## monoclinic Ba5SnTe6 (space group C2/m), chromium at the tin position (CrSn), defect formation energy minimized over growth conditions
ML-r²SCAN+rVV10 with HSE06 band edges results
remark: further charges may be stable
formation energy (EF = Eg/2): 0.9 eV

## tetragonal Cu2BeSiSe4 (space group I-42m), fluorine at the selenium position (FSe), defect formation energy minimized over growth conditions
ML-r²SCAN with HSE06 band edges results
remark: further charges may be stable
formation energy (EF = Eg/2): 2.2 eV

## Ca5Ga2Sb6 (space group Pbam), W on Sb's site, in the growth that favours it most
ML-r²SCAN+rVV10 with HSE06 band edges results
remark: further charges may be stable
formation energy (EF = Eg/2): 3.7 eV

## alpha-lanthanum metaborate, chlorine at the oxygen position (ClO), defect formation energy minimized over growth conditions
ML-r²SCAN with HSE06 band edges results
remark: further charges may be stable
formation energy (EF = Eg/2): 2.2 eV

## orthorhombic Zn2TaN3 (space group Cmc21), potassium interstitial defect (K_{i})
an ML model of the study of a defect (r²SCAN, against HSE06's band edges) results
remark: further charges may be stable
defect formation energy at mid-gap under the most favorable growth conditions: 4.8 eV

## SrNb10SiO19 (space group P63), K on Si's site, in the growth that favours it most
ML-r²SCAN with HSE06 band edges results
remark: further charges may be stable
formation energy (EF = Eg/2): 4.4 eV

## rhombohedral calcium carbonate (space group R-3c), bromine at the oxygen position (BrO), defect formation energy minimized over growth conditions
ML-r²SCAN with HSE06 band edges results
remark: further charges may be stable
formation energy (EF = Eg/2): 3.4 eV

## monoclinic KAm2NbO6 (space group C2/m), promethium at the americium position (PmAm), defect formation energy minimized over growth conditions
ML-r²SCAN with HSE06 band edges results
remark: further charges may be stable
formation energy (EF = Eg/2): 0.4 eV

## wurtz-kesterite Ag2CdSnS4, Tb-for-Sn substitution, under the most favorable growth conditions for the defect
ML-r²SCAN+rVV10 with HSE06 band edges results
remark: further charges may be stable
formation energy (EF = Eg/2): 1.6 eV

## triclinic barium zinc diphosphate (space group P-1), chlorine at the oxygen position (ClO), defect formation energy minimized over growth conditions
ML-r²SCAN with HSE06 band edges results
remark: further charges may be stable
formation energy (EF = Eg/2): 1.9 eV

## zinc-blende ZnTe, hafnium interstitial defect (Hf_{i})
an ML model of the study of a defect (r²SCAN, against HSE06's band edges) results
remark: further charges may be stable
defect formation energy at mid-gap under the most favorable growth conditions: 3.5 eV

## CdZn7Se8 (space group F-43m), interstitial H, in the growth that favours it most
ML-r²SCAN with HSE06 band edges results
remark: further charges may be stable
formation energy (EF = Eg/2): 1.9 eV

## FeInS2 (space group I-42d), S vacancy, in the growth that favours it most
ML-r²SCAN with HSE06 band edges results
remark: further charges may be stable
formation energy (EF = Eg/2): 1.6 eV

## monoclinic K2CaCd2S4 (space group C2/m), fluorine at the sulfur position (FS), defect formation energy minimized over growth conditions
ML-r²SCAN with HSE06 band edges results
remark: further charges may be stable
formation energy (EF = Eg/2): 0.9 eV

## Mg2SeS (space group P3m1), N on S's site, in the growth that favours it most
ML-r²SCAN with HSE06 band edges results
remark: further charges may be stable
formation energy (EF = Eg/2): 1.4 eV

## tetragonal GaAlSb2 (space group I-42d), hydrogen interstitial defect (H_{i}), defect formation energy minimized over growth conditions
ML-r²SCAN+rVV10 with HSE06 band edges results
remark: further charges may be stable
formation energy (EF = Eg/2): 1.7 eV

## orthorhombic RbAgS (space group Pnma), cobalt interstitial defect (Co_{i}), defect formation energy minimized over growth conditions
ML-r²SCAN+rVV10 with HSE06 band edges results
remark: further charges may be stable
formation energy (EF = Eg/2): 2.3 eV

## monoclinic Sn3GeO5 (space group P21), phosphorus at the germanium position (PGe)
an ML model of the study of a defect (r²SCAN, against HSE06's band edges) results
remark: further charges may be stable
defect formation energy at mid-gap under the most favorable growth conditions: 0.7 eV

## HgCd3S4 (space group P-43m), Hg vacancy, in the growth that favours it most
ML-r²SCAN+rVV10 with HSE06 band edges results
remark: further charges may be stable
formation energy (EF = Eg/2): 2.2 eV

## C14H4O6 (space group P21/c), Cl on O's site, in the growth that favours it most
ML-r²SCAN with HSE06 band edges results
remark: further charges may be stable
formation energy (EF = Eg/2): 1.6 eV

## Rh2IrO5 (space group P-1), Rh on Ir's site, in the growth that favours it most
ML-r²SCAN with HSE06 band edges results
remark: further charges may be stable
formation energy (EF = Eg/2): 0.0 eV

## hexagonal NaNbTe2 (space group P63/mmc), sodium monovacancy (VNa), defect formation energy minimized over growth conditions
ML-r²SCAN+rVV10 with HSE06 band edges results
remark: further charges may be stable
formation energy (EF = Eg/2): -0.1 eV

## hexagonal Ca2CuZn2P3 (space group P63/mmc), calcium monovacancy (VCa), defect formation energy minimized over growth conditions
ML-r²SCAN with HSE06 band edges results
remark: further charges may be stable
formation energy (EF = Eg/2): 0.0 eV

## Ba7SrTi8O24 (space group I4mm), V on Ti's site
an ML model of the study of a defect (r²SCAN, against HSE06's band edges) results
remark: further charges may be stable
defect formation energy at mid-gap under the most favorable growth conditions: -0.2 eV

## SnGe3Te4 (space group R3m), interstitial H
an ML model of the study of a defect (r²SCAN+rVV10, against HSE06's band edges) results
remark: further charges may be stable
defect formation energy at mid-gap under the most favorable growth conditions: 1.4 eV

## BSe (space group P-6m2), B on Se's site
an ML model of the study of a defect (r²SCAN+rVV10, against HSE06's band edges) results
remark: further charges may be stable
defect formation energy at mid-gap under the most favorable growth conditions: 2.4 eV

## tetragonal RbBaPaSe4 (space group I4mm), manganese interstitial defect (Mn_{i})
an ML model of the study of a defect (r²SCAN+rVV10, against HSE06's band edges) results
remark: further charges may be stable
defect formation energy at mid-gap under the most favorable growth conditions: 0.4 eV

## cubic Zn8Te7O (space group F-43m), gold at the zinc position (AuZn), defect formation energy minimized over growth conditions
ML-r²SCAN+rVV10 with HSE06 band edges results
remark: further charges may be stable
formation energy (EF = Eg/2): 0.8 eV

## monoclinic calcium monoaluminate (space group P21/m), cobalt interstitial defect (Co_{i})
an ML model of the study of a defect (r²SCAN, against HSE06's band edges) results
remark: further charges may be stable
defect formation energy at mid-gap under the most favorable growth conditions: 3.9 eV

## orthorhombic BiCu5S4 (space group Pmmn), copper antisite on the sulfur site (CuS), defect formation energy minimized over growth conditions
ML-r²SCAN+rVV10 with HSE06 band edges results
remark: further charges may be stable
formation energy (EF = Eg/2): 1.2 eV

## red lead (Pb3O4), nickel interstitial defect (Ni_{i})
an ML model of the study of a defect (r²SCAN, against HSE06's band edges) results
remark: further charges may be stable
defect formation energy at mid-gap under the most favorable growth conditions: 1.5 eV

## orthorhombic Ti3SiO8 (space group C222), native silicon interstitial (Si_{i}), defect formation energy minimized over growth conditions
ML-r²SCAN with HSE06 band edges results
remark: further charges may be stable
formation energy (EF = Eg/2): -2.7 eV